Estimated by a model fitted to DFT

At the ML-estimated r2SCAN+rVV10 level, Pm-3m YZn(100) on Cmcm CaTi2O4(001) shows a work of interfacial separation of 2 J/m2.